Rough figures, taken from calculations and perturbed at random.

Checked the approximate r2SCAN Eb (positive = bound) for F_O⁻ + v_O⁰ -> (F_O–v_O)⁻ for the F_O–v_O pair in alpha-quartz silicon dioxide (P3221, No. 154) and got 0.59 eV.
The valence band offset of In0.75Al0.25P with respect to InAs0.6875P0.3125 for the InxAl1−xP (x = 0.75)/InAs1−xPx (x = 0.3125) interface (substrate: InP(001)), according to approximate HSE06 + spin-orbit coupling, is -0.7 eV.
The Em (3D, upper bound) for Sb hopping between interstitial positions in gallium(III) nitride (GaN) (P63mc, No. 186, wurtzite, q=+3) (remark: In r2SCAN another form that isn't compact lies up to 0.1 eV below the one that the barrier counts from), according to approximate r2SCAN, is 2.77 eV.
For the transition level (2+/4+) above Ev of the v_O–v_O pair in zircon-type hafnium orthosilicate, approximate HSE06 yields 2.9 eV.
Approximate r2SCAN predicts the valence band offset of Ge with respect to Si for the junction formed by a layer of Ge on (110)-oriented Si to be 0.98 eV.
The short answer is that the approximate r2SCAN+rVV10 work of interfacial separation for cubic VN(100) with a B2 TiTc(100) overlayer is 2.55 J/m².
Within approximate r2SCAN, the intergranular segregation free energy for phosphorus in gold at 450 K comes to about -1.0 eV.
In approximate r2SCAN, the donor level (0/+) above Ev associated with N on C's site next to interstitial H in C (Fd-3m) is 0.84 eV.
Going by approximate HSE06, the highest saddle-point energy for solute jumps for Fe migration by the vacancy mechanism in La2O3 (P-3m1, hexagonal, on La's site, paired with a vacancy of La, charge -3, unpaired electrons: 5) should be about 1.4 eV.
